Cd3In2Ga3BS8O4 [No. 2] / ML-r²SCAN / conduction-band effective mass 0.28 m0
Ba12Cr6GaCuPt3S29 [No. 2] / ML-r²SCAN / conduction-band effective mass 7.8 m0
BaAu2GeS4 [I222] / ML-r²SCAN / conduction-band effective mass 0.41 m0
GaCuSn2F11 [No. 71] / ML-r²SCAN / conduction-band effective mass 3.8 m0
K2Zn2OSe2 [No. 12] / ML-r2SCAN+rVV10 / conduction-band effective mass 0.265 m0
Mg8ZnCd7GaAsO20 [No. 44] / ML-r2SCAN+rVV10 / conduction-band effective mass 0.31 m0
Na5Ti5V3O20 [R3] / ML-r2SCAN+rVV10 / conduction-band effective mass 3.6 m0
Ba(H2SO4)2(HSO4)2 [No. 14] / ML-r2SCAN+rVV10 / conduction-band effective mass 0.57 m0
NaGa2I3 [No. 139] / ML-r2SCAN+rVV10 / conduction-band effective mass 0.32 m0
Cs2Ni3F8 [P-42m] / ML-r2SCAN+U / conduction-band effective mass 11.3 m0
Gd3YO6 [No. 36] / ML-r²SCAN / conduction-band effective mass 1.75 m0
samarium oxide fluoride [No. 62] / ML-r²SCAN / conduction-band effective mass 1.31 m0
LiZn6AlO8 [Pmn21] / ML-r2SCAN+rVV10 / conduction-band effective mass 0.30 m0
CaAlIO6 [No. 163] / ML-r²SCAN / conduction-band effective mass 0.72 m0
Ba3Sc2NpO9 [No. 164] / ML-r²SCAN / conduction-band effective mass 24.1 m0
K2TiI2Cl4 [I4/mmm] / ML-r2SCAN+rVV10 / conduction-band effective mass 2.8 m0
Tb12HgRh2Br22 [No. 1] / ML-r2SCAN+rVV10 / conduction-band effective mass 6.7 m0
Mn2V4Ni6O17 [No. 127] / ML-r2SCAN+U / conduction-band effective mass 9.2 m0
TaSbO4 [No. 52] / ML-r²SCAN / conduction-band effective mass 1.50 m0
Ag3Cr7O12 [No. 2] / ML-r2SCAN+U / conduction-band effective mass 1.94 m0
Ba2NaRhH6 [No. 46] / ML-r²SCAN / conduction-band effective mass 0.80 m0
GeSeO3 [No. 11] / ML-r2SCAN+rVV10 / conduction-band effective mass 1.03 m0
RbLi2(NH2)3 [No. 63] / ML-r2SCAN+rVV10 / conduction-band effective mass 0.48 m0
Pb6B10O21 [No. 2] / ML-r²SCAN / conduction-band effective mass 1.38 m0